# Estimates from a network trained on simulations (not simulated directly)

ML-r²SCAN run on orthorhombic Zr15Nb4V6Cr5As9Pt6 [Amm2, No. 38] finished: plasma frequency = 1.9 eV
ML-r²SCAN, from the Fermi surface run on monoclinic Ti5Mo2Rh [P2, No. 3] finished: ⟨ωp⟩ = 3.1 eV
ML-r²SCAN run on Ni14TaTe [P4/mmm] finished: plasma frequency = 2.6 eV
ML-r²SCAN+rVV10 run on rhombohedral Sc8GeSe4Te3 [R-3m, No. 166] finished: plasma frequency = 3.2 eV
ML-r²SCAN run on tetragonal N3RhAu2 [P4/mmm, No. 123] finished: plasma frequency = 4.4 eV
ML-r²SCAN run on Sc5AgPb3 [P63/mcm] finished: plasma frequency = 2.2 eV
ML-r²SCAN run on tetragonal Y2ZnGa4Pt5Pb8 [P-421m, No. 113] finished: plasma frequency = 3.3 eV
ML-r²SCAN run on orthorhombic HfPdPtGe [Pmmm, No. 47] finished: plasma frequency = 4.4 eV